Surrogate-model predictions

* ferroelectric orthorhombic HfO2, Sn atom occupying a Hf site beside substitutional Lu on the Hf sublattice: estimated HSE06 neutral binding energy 0.14 eV
* 4H-SiC, substitutional B on the C site immediately neighbouring a single F interstitial: surrogate HSE06 binding energy (positive if they attract) (between neutral defects) 3.18 eV